Estimates from a network trained on simulations (not simulated directly):

With ML-r²SCAN+rVV10 with HSE06 band edges, we obtain for the NiAl(110)/ZnSnF6(01-12) contact (remark: this method failed a lab check) an n-type SBH of 0.34 eV. Calculations on Fm-3m Pt(100) on F-43m CdS(100) with ML-r²SCAN+rVV10 with HSE06 band edges (remark: this method failed a lab check) yield an n-type SBH of 0.85 eV. Calculations on the Ni2In3(0001)/cubic CdSe(110) contact with ML-r²SCAN+rVV10 with HSE06 band edges (remark: this method failed a lab check) yield an n-type SBH of 0.05 eV. Calculations on the TiSi2(010) (Fddd)/B6O(0001) contact with ML-r²SCAN+rVV10 with HSE06 band edges (remark: this method failed a lab check) yield an n-type SBH of 0.19 eV.